## Fe₂GeAs (P2₁/c)
ML-PBEsol + SOC results
resistivity at 300 K: 89 μΩ cm

## ScNb₂Se (P4/nmm)
ML-r2SCAN results
formation energy: -0.7 eV per atom

## Ba3Mg2Sn4O13 (Cmcm), (010) surface
ML-r2SCAN results
adsorption energy of NH2 by r2SCAN: 0.8 eV

## ScRhCu2 (P4mm)
ML-HSE06 results
predicted band gap: 0.0 eV